Estimates, from a fitted model

The room-temperature ML-estimated formation enthalpy per atom of TiN3 (titanium nitride) comes to -0.52 eV/at..